Values estimated by a neural network for materials that may not exist (not simulated directly)

| Formula | Space group | Method | Remark | Highest zone-center phonon [cm⁻¹] |
|---|---|---|---|---|
| Li₃SnF₇ (lithium tin fluoride) | Cm, monoclinic | ML-r²SCAN | without LO-TO splitting | 631 |
| V₂LiCsSi₄O₁₂ | P1̄, triclinic | ML-r²SCAN+U | without LO-TO splitting | 1122 |
| Sr₃Pt₂ZrO₉ (strontium platinum zirconium oxide) | P1, triclinic | ML-r²SCAN | without LO-TO splitting | 781 |
| Mg₃Nb₄ZnO₁₄ (magnesium niobium zinc oxide) | R3̄, rhombohedral | ML-HSE06 | without LO-TO splitting | 852 |
| Ba3Tm4O9 | R32 | ML-HSE06 | without LO-TO splitting | 707 |
| Ra₂Cu₃NbS₆ (radium copper niobium sulfide) | C2/c, monoclinic | ML-r²SCAN | without LO-TO splitting | 434 |
| Y₃AuO (yttrium gold oxide) | Cmcm, orthorhombic | ML-r²SCAN | without LO-TO splitting | 327 |
| cesium hexachlororhenate (Cs₂ReCl₆) | Fm3̄m, cubic | ML-r²SCAN+rVV10 | without LO-TO splitting | 329 |
| SrAcAl3O7 | Cmm2 | ML-r²SCAN | without LO-TO splitting | 908 |
| Li₂Be₂O₃ (lithium beryllium oxide) | C2/c, monoclinic | ML-r²SCAN | without LO-TO splitting | 975 |
| GaZn₉Ca₃Sb₃N₆ | P2₁/m, monoclinic | ML-r²SCAN | without LO-TO splitting | 662 |
| copper(II) bromide (CuBr₂) | P2₁/c, monoclinic | ML-r²SCAN | without LO-TO splitting | 244 |
| Mg₇Si₃Sb₅P | C2, monoclinic | ML-r²SCANh | without LO-TO splitting | 435 |
| CdPbGeS₄ | I4̄, tetragonal | ML-r²SCAN+rVV10 | without LO-TO splitting | 392 |
| W₃NiZn₁₂Mg₃HfO₂₇ | Pm, monoclinic | ML-r²SCAN | without LO-TO splitting | 807 |
| LiClO₄·2H₂O | P1̄, triclinic | ML-r²SCAN+rVV10 | without LO-TO splitting | 3775 |
| Sr₆CdZrGd₆O₁₈ | R3̄, rhombohedral | ML-r²SCANh | without LO-TO splitting | 643 |
| Sr3Mg3Zn6Bi2O15 | P21 | ML-r²SCAN+U | without LO-TO splitting | 682 |
| Tl₄SnMg₃F₁₂ (thallium tin magnesium fluoride) | R3̄m, rhombohedral | ML-r²SCAN | without LO-TO splitting | 505 |
| Ag₂MgSnTe₄ (silver magnesium tin telluride) | I4̄, tetragonal | ML-r²SCAN+rVV10 | without LO-TO splitting | 246 |
| arsenic telluride (As₂Te₃) | R3̄m, rhombohedral | ML-r²SCAN+rVV10 | without LO-TO splitting | 204 |
| CuAu₂O₄ (copper gold oxide) | P2₁/c, monoclinic | ML-r²SCAN+U | without LO-TO splitting | 654 |
| In₂FeS₄ (indium iron sulfide) | Imma, orthorhombic | ML-r²SCAN | without LO-TO splitting | 345 |
| SrMg₃Cl₈ (strontium magnesium chloride) | R3̄m, rhombohedral | ML-r²SCAN+rVV10 | without LO-TO splitting | 340 |